In place of calculations or measurements, all entries below give a machine-learned model's estimate of what the named method would yield. Some random noise has been added.

For the Mg-on-Si substitution at the interface that Si(001) forms with a-Sc0.8Y0.2O1.5 (remark: an idealized interface; a learned potential made the glass), the dopant segregation energy at the ML-estimated r2SCAN level of theory is -1.6 eV.
Note on the P_Ge substitutional defect at the boundary between Ge(001) and a film of Sc5Si3 (Mn5Si3 type) (remark: an idealized interface): segregation energy (minimum dopant energy over interface sites minus its energy within the semiconductor) with ML-estimated r2SCAN is -2.39 eV.
Method: ML-estimated r2SCAN; property: relaxed separation energy per unit area; structure: the Li(110)/Ta2C(0001) junction incorporating Cl at an areal density of 7.4 nm^-2 (remark: not checked against measurements); value: about 0.8 J/m2.
The association energy for neutral pair from neutral constituents (positive if bound) that ML-estimated HSE06 assigns to a vacancy of Si next to W on Ge's site in zinc-blende SiGe (F-43m, an ordered alloy) is 2.17 eV.
Here the relaxed separation work for Al(111) on β-silicon nitride-type Si3N4(10-10) with S at 10.2 atoms per nm² where the two meet (remark: not checked against measurements) is given by ML-estimated r2SCAN as about 1.7 J/m2.
With exchange and correlation described by ML-estimated r2SCAN, the relaxed work of separation for the Al3Sc(111)/WSi2(001) interface with N at a coverage of 0.42 ML (remark: not checked against measurements) is 1.89 J/m2.
Question: For Ni at an interstitial site at the interface that Si(110) forms with V (bcc) (remark: an idealized interface), what is the interface segregation energy (referenced to the dopant inside the semiconductor, negative if the best interface site attracts it) in ML-estimated r2SCAN? Answer: about -2.1 eV.
If ML-estimated r2SCAN is used for Fe at an interstitial site placed at the Ta2B (relaxed from COD 1511330)-on-Si(001) interface (remark: an idealized interface), the resulting segregation energy per atom (most stable interface position minus a position inside the semiconductor) is -2.2 eV.
If you need the binding energy (positive = bound) for neutral pair from neutral constituents for P_Hf–Si_O in ordered Hf0.5Zr0.5O2 (Pc, chemically ordered alloy), ML-estimated HSE06 gives 5.7 eV.
